Zn2Al2O5 (No. 160), neutral vacancy on the Zn sublattice, Zn-rich limit by ML-r²SCAN → defect formation energy 5.6 eV
ZnS (No. 216), neutral vacancy on the Zn sublattice, Zn-rich limit by ML-r²SCAN → defect formation energy 4.7 eV
Ca4Y7HfZr4AsS23 (P1), neutral S vacancy, S-rich by ML-r2SCAN+rVV10 → defect formation energy 4.3 eV
K7Hg4TlSe4 (P-43m), neutral Se vacancy, Se-rich by ML-r2SCAN+rVV10 → defect formation energy 3.5 eV
Ca2Bi2Te5 (P-3m1), neutral Te vacancy, Te-rich by ML-r²SCAN → defect formation energy 2.0 eV
Y8SiTe3Se3 (No. 166), neutral vacancy on the Te sublattice, Te-rich limit by ML-r2SCAN+rVV10 → defect formation energy 4.1 eV
MnSbSe2I (No. 20), neutral vacancy on the I sublattice, I-rich limit by ML-r2SCAN+rVV10 → defect formation energy 2.5 eV
Y2GaTe (Cmcm), neutral Te vacancy, Te-rich by ML-r2SCAN+rVV10 → defect formation energy 4.3 eV
Si2Te (No. 63), neutral vacancy on the Te sublattice, Te-rich limit by ML-r²SCAN → defect formation energy 1.9 eV
Mg2CrWO6 (P21/c), neutral O vacancy, O-rich by ML-r2SCAN+U → defect formation energy 5.6 eV
Zr13Te3 (Fd-3m), neutral Zr vacancy, Zr-rich by ML-r²SCAN → defect formation energy 0.8 eV
YCrSiRh3 (No. 156), neutral vacancy on the Rh sublattice, Rh-rich limit by ML-r²SCAN → defect formation energy 1.9 eV